The following values are all machine-learning estimates of the named functional's results, rather than calculations or measurements. Some random noise has been added.

In the ML-predicted r²SCAN description of Y(0001)/YF₃(010) with an amount of Cl equivalent to 2/3 ML between film and substrate (remark: not checked against measurements), the relaxed separation work (lower of the values for leaving the impurity on the film or on the substrate) is 0.5 J m⁻².
Modelling Mn on Ge's site next to O on Ge's site in zinc-blende SiGe (F-43m, an ordered alloy) with ML-predicted HSE06, one finds that the E_b for neutral defects (> 0 is attractive) is 1.06 eV.
The ML-predicted HSE06 prediction for the interstitial detachment energy (cost of moving the added interstitial far from the cluster, all species neutral) of a single Cr interstitial trapped by a vacant site bordered by four In in substitutional positions in diamond cubic Si (Fd-3m) is 1.3 eV.
Estimated total neutral-cluster binding energy for a complex of one vacancy and one Ga and two Be on adjoining lattice sites in diamond-cubic Ge (Fd-3m) (ML-predicted HSE06): 2.0 eV.
Modelling the RuAl(110)/MgAl₂O₄(001) interface after the addition of Cl at 7.7 atoms per nm² (remark: this method failed a lab check: a work of adhesion's change between two substrates) with ML-predicted r2SCAN+rVV10, one finds that the relaxed separation energy per unit area is about 0.6 J m⁻².
Note that the ML-predicted HSE06 binding energy (positive if they attract) (between neutral defects) for Co on Ge's site next to Na on Si's site in zinc-blende SiGe (F-43m, an ordered alloy) is 1.2 eV.
The predicted relaxed work of separation for the Ir(111)/Pt-terminated PtCoO₂(0001) interface after the addition of S at an areal density of 8.3 nm^-2 (remark: not checked against measurements), using ML-predicted r²SCAN, is 2.2 J m⁻².
Applied to the Tl(0001)/Pd₂Si(0001) boundary decorated with 11.8 atoms of C per square nanometre (remark: not checked against measurements), ML-predicted r²SCAN gives the work of adhesion (energy per area to part the interface into relaxed surfaces, leaving the impurity where the energy is lower) as 0.8 J m⁻².
The entry for Li at an interstitial site neighboring Li substituting for Be in wurtzite BeO (#186) records the ML-predicted HSE06 association energy (neutral defects, > 0 is attractive) as 7.58 eV.
For interstitial Cu at the interface of ScAg on Si(110) (remark: an idealized interface), ML-predicted r²SCAN gives the dopant segregation energy as -1.7 eV.
The ML-predicted HSE06 result for the binding energy for neutral pair from neutral constituents (isolated defects minus complex) of a complex of copper at an interstitial site and substitutional niobium on the germanium site (Cuᵢ–Nb_Ge) in tetragonal GeO₂ is 0.5 eV.
